Calculated results with some random noise added

| formula | space group | system | functional | remark | result |
|---|---|---|---|---|---|
| cubic BN | F$\bar{4}$3m | C$_\text{B}$–Si$_\text{B}$ complex | approximate hybrid DFT (HSE06) | - | (0/2+) transition level below the conduction band 1.52 eV |
| ordered zinc-blende InGaAs$_2$ | - | nitrogen interstitial migration, neutral, unpaired electrons: 1 | approximate hybrid DFT (HSE06) | In r2SCAN, at the highest saddle, a mostly filled level lies 0.45 eV above the host's conduction edge, so with that method's gap the defect may not hold this charge there | migration energy in the (0 0 1) plane 0.81 eV |
| hexagonal La$_2$O$_3$ | - | F$_\text{O}$–Zr$_\text{La}$ complex | approximate hybrid DFT (HSE06) | a level of F_O–Zr_La(-2) may be missing | (2-/1-) double acceptor level below the conduction band 0.15 eV |
| 4H-SiC | - | diffusion of silicon-site boron via silicon vacancies, -2 charge state, unpaired electrons: 3 | approximate DFT (r2SCAN) | - | migration energy in the (0 0 1) plane 3.68 eV |